Estimated by a model fitted to DFT

monoclinic HfO2 (P21/c), Cu on Hf's site next to interstitial N
functional: estimated HSE06 hybrid DFT
binding energy (positive if they attract) (Cu_Hf(0) + N_i(+3) → Cu_Hf–N_i(+3)): 2.04 eV

HfZrO4 (No. 7), O self-interstitial paired with an interstitial Fe atom (O_{i}–Fe_{i}), ordered alloy structure
functional: ML-estimated HSE06 hybrid DFT
binding energy (positive if they attract) (Fe_i(-2) + O_i(-2) → Fe_i–O_i(-4)): 0.27 eV

beta-Ga2O3 (No. 12), Sn-on-Ga substitution paired with a Mn-on-Ga substitution (Sn_{Ga}–Mn_{Ga})
functional: ML-HSE06 hybrid DFT
binding energy (positive if they attract) (Fermi level at the conduction band's bottom): 0.4 eV

GaN, Cu-on-Ga substitution paired with a B-on-Ga substitution (Cu_{Ga}–B_{Ga})
functional: ML-predicted HSE06 hybrid DFT
binding energy (positive if they attract) (Fermi level at the conduction band's bottom): 0.16 eV

Si, Si self-interstitial paired with substitutional Ti (Si_{i}–Ti_{Si})
functional: surrogate HSE06 hybrid DFT
binding energy (positive if they attract) (Ti_Si(0) + Si_i(-1) → Ti_Si–Si_i(-1)): 0.77 eV

4H-SiC, Re-on-Si substitution paired with a Be-on-Si substitution (Re_{Si}–Be_{Si})
functional: ML-estimated HSE06 hybrid DFT
binding energy (positive if they attract) (between neutral defects): 3.19 eV

α-Al2O3, interstitial H atom paired with an Y-on-Al substitution (H_{i}–Y_{Al})
functional: estimated HSE06 hybrid DFT
binding energy (positive if they attract) (Y_Al(0) + H_i(-1) → Y_Al–H_i(-1)): 0.45 eV

monoclinic ZrO2 (P21/c), F on O's site next to interstitial Cu
functional: ML-predicted HSE06 hybrid DFT
binding energy (positive if they attract) (F_O(+1) + Cu_i(+2) → F_O–Cu_i(+3)): -0.35 eV